{"formula": "RuRh₆Ga", "sg": "P4/mmm, No. 123", "xc": "ML-r2SCAN", "interband ε2 (1 eV)": 95}